{"compound": "Nb5Te4 on AlGaSb2(110)", "method": "ML-DFT-r2SCAN", "interfacial energy σ [J/m2]": 0.54}
{"compound": "HfNi2Si2/InAlP2(001) interface", "method": "ML-DFT-r2SCAN", "interfacial energy σ [J/m2]": 0.74}
{"compound": "Ni2Si on 6H-SiC(0001)", "method": "ML-DFT-r2SCAN", "interfacial energy σ [J/m2]": 1.93}
{"compound": "Ni3B/InP(110) interface", "method": "ML-DFT-r2SCAN", "interfacial energy σ [J/m2]": 0.78}
{"compound": "Ga on GaSb(110)", "method": "ML-DFT-r2SCAN", "interfacial energy σ [J/m2]": 0.64}
{"compound": "YIn3/Ge(100) interface", "method": "ML-DFT-r2SCAN", "interfacial energy σ [J/m2]": 0.42}
{"compound": "YIn on Si(001)", "method": "ML-DFT-r2SCAN", "interfacial energy σ [J/m2]": 0.01}
{"compound": "Cr3Ga/CdSe(10-10) interface", "method": "ML-DFT-r2SCAN", "interfacial energy σ [J/m2]": 1.49}